## non-crystalline (SrO)₀.₅₅₂(SiO₂)₀.₃₄₃(La₂O₃)₀.₁₀₅
ML-hybrid DFT (HSE06) results
remark: a learned potential made the glass
estimated energy gap including band tails: 5.00 eV

## non-crystalline Si₀.₄₅Ta₀.₂₉Al₀.₂₆O₁.₀₅N₀.₆₄₃
ML-DFT (r2SCAN) results
remark: a learned potential made the glass
estimated energy gap including band tails: 2.57 eV

## non-crystalline Al₀.₆₁Si₀.₃₉O₁.₀₇₁N₀.₄₁₆
ML-DFT (r2SCAN) results
remark: a learned potential made the glass
estimated energy gap including band tails: 3.44 eV

## non-crystalline (MgO)₀.₅₁₇(Al₂O₃)₀.₂₄₅(Ta₂O₅)₀.₁₁₆(SiO₂)₀.₁₂₂
ML-hybrid DFT (HSE06) results
remark: a learned potential made the glass
estimated energy gap including band tails: 5.19 eV